Calculated results with some random noise added

formula & space group & system & theory & remark & result \\
\hline
CaF2 & Fm-3m & mobile interstitial Cr with charge +3, fluorite-type, unpaired electrons: 3 & approximate r2SCAN & - & migration barrier (in all three dimensions) 1.98 eV \\
SnO2 & P42/mnm & Ag on interstitial sites, q = +1, rutile & approximate HSE06 & - & activation energy for migration (along [0 0 1]) 0.1 eV \\
La2O3 & - & B_La–V_La pair in charge state -3, hexagonal & approximate r2SCAN & - & hopping barrier for long-range diffusion (within the (0 0 1) plane) 1.67 eV \\
SiO2 & P3221 & diffusing H interstitials, q = -1, α-quartz & approximate r2SCAN & - & migration barrier (along [0 0 1]) 0.7 eV \\
ZnS & F-43m & Al_Zn-V_Zn pair carrying total charge -1, zinc-blende & approximate HSE06 & - & kinetic barrier to long-range diffusion (in all three dimensions) 1.63 eV \\
monoclinic HfO2 & - & interstitially diffusing K [+1] & approximate r2SCAN & - & kinetic barrier to long-range diffusion (along [0 1 0]) 2.74 eV \\
bulk 2H-tungsten disulphide & - & vanadium interstitial migration, 2+ charge state, unpaired electrons: 3 & approximate r²SCAN & r2SCAN's barrier changed by -0.15 eV from the smaller supercell to the larger, so it may not be converged in the cell's size & migration barrier in the (0 0 1) plane 1.8 eV \\
Nb & - & Pt_Nb bound to a nearest-neighbour Nb vacancy, bcc & approximate r2SCAN & - & diffusion barrier (in all three dimensions) 1.35 eV \\